Surrogate-model predictions for possibly hypothetical materials.

With ML-r2SCAN+U, we obtain for ordered Cs1.2Rb0.8VF4 [P6_3, No. 173] an electron effective mass of 0.55 m_0.

With ML-HSE06 + SOC, we obtain for the AlAsP (43.75% P)/Hg0.3125Zn0.6875S0.9375Se0.0625 heterojunction on a (110) Ge substrate (remark: this method failed a lab check) a ΔEc (Hg0.3125Zn0.6875S0.9375Se0.0625 relative to AlAs0.5625P0.4375) of -0.66 eV.

Calculations on SrAt2 [P-3m1] with ML-r2SCAN+rVV10 yield a hole eff. mass of 0.94 m_0.

With ML-r²SCAN, we obtain for BaRh2GaLi [I4mm, No. 107] a K0 of 58 GPa.

With ML-r2SCAN+rVV10, we obtain for tetragonal Sr3Ti2O7(001) on a hexagonal WSe2(0001) substrate (remark: this method failed a lab check) a work of separation (WoS) of 0.41 J/m².

With ML-r2SCAN with HSE06's shift, we obtain for bismuth-germanium-arsenic glass (42 at.% Bi, 14 at.% Ge and 44 at.% As) (remark: a learned potential made the glass; this method failed a lab check) an estimated band gap energy by the Tauc method of 0.65 eV.

Calculations on cubic Pd16S7(110) on a hexagonal MoC(10-10) substrate with ML-r2SCAN+rVV10 (remark: this method failed a lab check) yield a work of separation (WoS) of 3.21 J/m².

Calculations on the In0.5625Al0.0625Ga0.375As/InAlP (87.5% In) heterojunction on a (001) InP substrate with ML-HSE06 + SOC (remark: this method failed a lab check) yield a ΔEc (In0.875Al0.125P relative to In0.5625Al0.0625Ga0.375As) of 0.44 eV.

With ML-r²SCAN, we obtain for In18.5La17.3Zr3.5O60.7 glass (remark: a learned potential made the glass) a static relative permittivity of 21.1.

Calculations on C16H16BrNO2 [P-1, No. 2] with ML-r2SCAN+rVV10 yield an E_form of -0.13 eV/atom.

With ML-r2SCAN+rVV10, we obtain for Fm-3m PbTe(100) on I-4 Cu2ZnSnSe4(100) (remark: this method failed a lab check) a work of separation (WoS) of 0.39 J/m².

Calculations on a dilute Sb solute in elemental bismuth-II with ML-r2SCAN+rVV10 yield a solution enthalpy referenced to the pure solute element of 0.09 eV.